These calculated values have been blurred a little, so none is exact

At the approximate DFT-HSE06 level, N substituting for O (N(O)) in InGaZnO4 (P2/m, No. 10) (an ordered alloy) (remark: N_O(+5) may not be converged; N_O(+4) may not be converged) shows a (5+/4+) charge transition level below the CBM of 3.12 eV.
At the approximate DFT-HSE06 level, a Si–Ti defect pair (Si(Hf)–Ti(Hf)) in monoclinic HfO2 (P21/c, No. 14) (remark: some electrons of Si_Hf–Ti_Hf(-3) may be the host's own; Si_Hf–Ti_Hf(-4) may not be converged) shows a (3-/4-) charge transition level below the CBM of 0.03 eV.